# Surrogate-model predictions for materials that may not exist (not first-principles results)

When the B–Rh antisite pair in B4Rh4Y in P4_2/n, tetragonal (charge: 0) is calculated with ML-r2SCAN, the E_f (close antisite pair) is 3.05 eV.